Estimates for ideal, clean interfaces

Q: What does surrogate r2SCAN+rVV10 give for a film of trigonal CdAs2O6(10-10) on cubic MgO(100)?
A: The interface separation energy is 0.95 J/m2.

Task: estimate the surrogate r2SCAN+rVV10 result for Sc(0001)/LaPO4(001) (remark: this method failed a lab check: a work of adhesion's change between two substrates).
Answer: work of interfacial separation per unit area 1.46 J/m2

Task: estimate the surrogate r2SCAN+rVV10 result for a film of trigonal Ta2N(0001) on tetragonal NbGa3(001).
Answer: interface separation energy 4.8 J/m2

Q: What does surrogate r2SCAN+rVV10 give for a film of W(110) (Im-3m) on cubic SrN2O6(110) (remark: this method failed a lab check: work of separation)?
A: The interface separation energy is 2.23 J/m2.

Task: estimate the surrogate r2SCAN+rVV10 result for a film of hexagonal NbSe2(0001) on tetragonal Ti5Si4(100).
Answer: interface separation energy 1.94 J/m2

Task: estimate the surrogate r2SCAN+rVV10 result for a film of tetragonal V3B2(201) on cubic PbS(110) (remark: this method failed a lab check: work of separation).
Answer: interface separation energy 2.47 J/m2

Q: What does surrogate r2SCAN+rVV10 give for a film of cubic CoGa(110) on orthorhombic SrHfO3(101) (remark: this method failed a lab check: work of separation)?
A: The interface separation energy is 1.39 J/m2.

Task: estimate the surrogate r2SCAN+rVV10 result for Pm-3m ThTe(110) on Pmmn Cu3Sn(100).
Answer: interface separation energy 1.69 J/m2